ML estimates for known or invented materials (not simulated directly).

With ML-r2SCAN+rVV10, we obtain for a-Ca–Ti–Si–O (23.5 at.% Ca, 11.5 at.% Ti, 6.2 at.% Si and 58.8 at.% O) (remark: a learned potential made the glass) an energy of formation of -3.31 eV per atom.
Calculations on K3PdAs4 (Immm) with ML-r2SCAN+rVV10 yield a shear modulus of elasticity of 12.0 GPa.
With ML-HSE06, we obtain for H18C23Cl2O7F8 (P-3m1) a predicted band gap Eg of 3.98 eV.
Calculations on Rb4As2O5 (P21/c) with ML-r2SCAN+rVV10 yield an effective mass of a hole (m*h) of 6.1 m_e.
Calculations on Cd3ZnSi3As6Se (R3) with ML-r2SCANh yield a static dielectric constant ε0 of 12.0.
Calculations on Li4As (Pm-3m) with ML-r2SCAN+rVV10 yield a Drude plasma frequency of 4.01 eV.
With ML-PBEsol, we obtain for Li2PdGe2 (I4/mmm) a room-temperature resistivity of 17.9 μΩ·cm.
Calculations on P6/mmm HfB2(10-11) on Imma MgB7(011) with ML-r2SCAN+rVV10 with HSE06 band edges (remark: this method failed a lab check) yield an Ec − EF at the interface of 1.09 eV.
With ML-r2SCAN+rVV10, we obtain for LiLa2Sb2Te2Br (P4/nmm) a ΔEf of -1.50 eV per atom.
With ML-r2SCAN, we obtain for Zn2I5Cl (C2) a predicted band gap Eg of 2.11 eV.
Calculations on the ZrTe homobilayer with ML-r2SCAN+rVV10 (remark: this method failed a lab check) yield a work of separation of 0.493 J m⁻².
Calculations on Ca2MnHfAl2B7 (R-3m) with ML-r2SCAN yield a ΔEf of -0.52 eV per atom.
With ML-HSE06, we obtain for CeAs2O6F2 (P-3m1) a high-frequency relative permittivity of 3.17.
With ML-r2SCAN+rVV10, we obtain for neutral Va_Au in Cs12AuI8Br3 (P4/mmm) (Au-rich limit) a formation energy E_f of 0.79 eV.
Calculations on Na2SbOF5 (I4mm) with ML-r2SCAN yield an effective mass of a hole (m*h) of 4.9 m_e.
With ML-r2SCAN with hybrid band edges, we obtain for amorphous Ti0.9B0.1O1.19N0.51 on Si (remark: a learned potential made the glass; this method failed a lab check) a CBO (Ti0.9B0.1O1.19N0.51 minus Si) of -0.09 eV.